Machine-learning estimates, not calculations

estimated HSE06 gives an extra Mn atom between lattice sites adjacent to a single Ta atom replacing Hf in monoclinic HfO2 (P21/c) (remark: shallow levels aren't counted) a transition level for -1/-2 relative to the VBM of 5.32 eV. estimated HSE06 gives Ga on O's site next to Li on Ge's site in rutile GeO2 (P42/mnm) (remark: shallow levels aren't counted) a -1/-2 ionization level above the VBM of 3.07 eV. surrogate HSE06 gives a complex of boron on the titanium site and zirconium replacing a strontium atom in tetragonal SrTiO3 (remark: shallow levels aren't counted) a ε(+1/0) referenced to the valence band edge of 3.31 eV. surrogate HSE06 predicts that a vacant Al site beside a vacant Al site in α-Al2O3 (remark: shallow levels aren't counted) has a -5/-6 ionization level above the VBM of 2.99 eV. ML-estimated HSE06 gives the Cr_i-Cr_i complex in alpha-Ge (remark: shallow levels aren't counted) a (+2/+1) level measured from the valence band maximum of 0.34 eV. ML-estimated HSE06 gives interstitial C in the first coordination shell of the F_O substitutional defect in MgO (Fm-3m) (remark: shallow levels aren't counted) a transition level above valence band (+2/+1) of 2.72 eV. ML-estimated HSE06 gives a complex of Ta substituting for In and interstitial Co in zinc-blende InP (F-43m) (remark: shallow levels aren't counted) a +3/+2 charge-state transition energy above the VBM of 0.51 eV. ML-predicted HSE06 gives an empty N lattice site paired with As at a site normally held by Si at nearest-neighbour distance in β-Si3N4 (remark: shallow levels aren't counted) a +2/0 charge-state transition energy above the VBM of 1.75 eV. surrogate HSE06 predicts that P on the Ga site paired with a vacancy on the O site in β-Ga2O3 (remark: shallow levels aren't counted) has a transition level above valence band (+2/0) of 3.49 eV. surrogate HSE06 gives the Al-on-Zn substitution adjacent to one Ta atom in place of a host Zn atom in wurtzite ZnO (remark: shallow levels aren't counted) an energy of the +3/+2 transition above the valence band top of 1.77 eV. ML-estimated HSE06 gives the F_C-Cl_i complex in 4H-SiC (remark: shallow levels aren't counted) a thermodynamic +2/+1 level above the valence band of 1.89 eV. estimated HSE06 predicts that As on Zr's site next to Ca on Hf's site in HfZrO4 (Pc) (an ordered alloy) (remark: shallow levels aren't counted) has an energy of the -1/-3 transition above the valence band top of 3.76 eV.